Approximate values: calculated results with some random noise added.

For the BaSnO₃/SrₓPb₁₋ₓSnO₃ (x = 0.5) heterojunction (substrate: Sr₀.₅Pb₀.₅SnO₃(001)), approximate dielectric-dependent hybrid+SOC gives the hole barrier from BaSnO₃ into Sr₀.₅Pb₀.₅SnO₃ as about -1.43 eV.
At the approximate HSE06+SOC level, the hole barrier from Si₀.₉₆₈₇₅Sn₀.₀₃₁₂₅ into Ge for the Si₁₋ₓSnₓ (x = 0.03125)/Ge heterojunction (substrate: Ge(001)) is about -0.61 eV.
System: the Si₁₋ₓGeₓ (x = 0.21875)/Si heterojunction (substrate: Si₀.₉₀₆₂₅Ge₀.₀₉₃₇₅(001)); functional: approximate HSE06+SOC; hole barrier from Si₀.₇₈₁₂₅Ge₀.₂₁₈₇₅ into Si: 0.0 eV.
The predicted hole barrier from GaAs₀.₉₃₇₅P₀.₀₆₂₅ into Ge for GaAs0.9375P0.0625/Ge on Ge(110), using approximate HSE06+SOC, is about -0.59 eV.
For the Al₀.₄₃₇₅Ga₀.₅₆₂₅As₀.₆₂₅P₀.₃₇₅/Ge heterojunction (substrate: Ge(110)), the hole barrier from Al₀.₄₃₇₅Ga₀.₅₆₂₅As₀.₆₂₅P₀.₃₇₅ into Ge at the approximate HSE06+SOC level of theory is -0.9 eV.
For the hole barrier from In₀.₈₁₂₅Al₀.₁₈₇₅As₀.₆₂₅Sb₀.₃₇₅ into Al₀.₁₈₇₅Ga₀.₈₁₂₅Sb of the In₀.₈₁₂₅Al₀.₁₈₇₅As₀.₆₂₅Sb₀.₃₇₅/AlₓGa₁₋ₓSb (x = 0.1875) heterojunction (substrate: InAs(001)), approximate HSE06+SOC yields -0.27 eV.
Applied to the GaAs₁₋ₓSbₓ (x = 0.6875)/InₓAl₁₋ₓAs (x = 0.875) heterojunction (substrate: InP(001)), approximate HSE06+SOC gives the hole barrier from GaAs₀.₃₁₂₅Sb₀.₆₈₇₅ into In₀.₈₇₅Al₀.₁₂₅As as 0.58 eV.
Q: What is the approximate dielectric-dependent hybrid+SOC hole barrier from β-Al₀.₂₅Ga₁.₇₅O₃ into β-Al₁.₂₅In₀.₅Ga₀.₂₅O₃ for the β-(AlₓGa₁₋ₓ)₂O₃ (x = 0.125)/β-Al₁.₂₅In₀.₅Ga₀.₂₅O₃ heterojunction (substrate: β-Ga₂O₃(010)) (remark: this method failed a lab check: barrier for holes)? A: about 0.23 eV.
For the AlP/AlAs₁₋ₓPₓ (x = 0.0625) heterojunction (substrate: GaAs(001)), the hole barrier from AlP into AlAs₀.₉₃₇₅P₀.₀₆₂₅ expected from approximate HSE06+SOC is -0.37 eV.
Result for the In₀.₃₁₂₅Al₀.₅Ga₀.₁₈₇₅As/AlAs heterojunction (substrate: GaAs(001)), approximate HSE06+SOC level, hole barrier from In₀.₃₁₂₅Al₀.₅Ga₀.₁₈₇₅As into AlAs: 0.32 eV.
What does approximate HSE06+SOC give for the hole barrier from AlAs into In₀.₁₂₅Al₀.₈₇₅P of the AlAs/InₓAl₁₋ₓP (x = 0.125) heterojunction (substrate: GaAs(110))? 0.30 eV.
The entry for the AlAs₁₋ₓPₓ (x = 0.3125)/AlₓGa₁₋ₓAs (x = 0.75) heterojunction (substrate: GaAs(001)) records the approximate HSE06+SOC hole barrier from AlAs₀.₆₈₇₅P₀.₃₁₂₅ into Al₀.₇₅Ga₀.₂₅As as -0.30 eV.
Q: What is the approximate HSE06+SOC hole barrier from Al₀.₅₆₂₅Ga₀.₄₃₇₅As into Si₀.₀₆₂₅Ge₀.₈₇₅Sn₀.₀₆₂₅ for the AlₓGa₁₋ₓAs (x = 0.5625)/Si₀.₀₆₂₅Ge₀.₈₇₅Sn₀.₀₆₂₅ heterojunction (substrate: Ge(110))? A: about -1.05 eV.
If you need the hole barrier from Si₀.₁₂₅Ge₀.₈₇₅ into Si₀.₃₁₂₅Ge₀.₆₈₇₅ for Si0.125Ge0.875/Si0.3125Ge0.6875 on Ge(001), approximate HSE06+SOC gives 0.4 eV.
The hole barrier from In₀.₄₃₇₅Al₀.₃₇₅Ga₀.₁₈₇₅As into Al₀.₂₅Ga₀.₇₅As₀.₆₈₇₅Sb₀.₃₁₂₅ obtained with approximate HSE06+SOC for In0.4375Al0.375Ga0.1875As/Al0.25Ga0.75As0.6875Sb0.3125 on InP(001) is -0.25 eV.
The hole barrier from In₀.₅Ga₀.₅As₀.₈₁₂₅P₀.₁₈₇₅ into In₀.₅Ga₀.₅As that approximate HSE06+SOC assigns to the In₀.₅Ga₀.₅As₀.₈₁₂₅P₀.₁₈₇₅/InₓGa₁₋ₓAs (x = 0.5) heterojunction (substrate: InP(001)) is about 0.0 eV.
For GaAs/In0.25Al0.75As0.125P0.875 on GaAs(001), approximate HSE06+SOC gives the hole barrier from GaAs into In₀.₂₅Al₀.₇₅As₀.₁₂₅P₀.₈₇₅ as 0.72 eV.
